{"formula": "tetragonal LaSb₄", "sg": "P4/mbm", "xc": "ML-r²SCAN", "Debye temperature TD [K]": 179}
{"formula": "tetragonal FCl(001) slab", "sg": "P4₂/ncm", "case": "from the bulk band edges", "xc": "ML-r²SCAN+rVV10", "CBM depth below vacuum [eV]": 4.24}
{"formula": "orthorhombic Ba₂ZnBi₂", "sg": "Cmc2₁", "xc": "ML-r²SCAN+rVV10", "F_vib including zero-point energy at 50 K [meV/atom]": 12.9}
{"formula": "KCl (001)/Ni (111) interface", "xc": "ML-r²SCAN+rVV10", "remark": "this method failed a lab check", "adhesion energy Wad (capped at twice the metal's surface energy) [J/m2]": 0.461}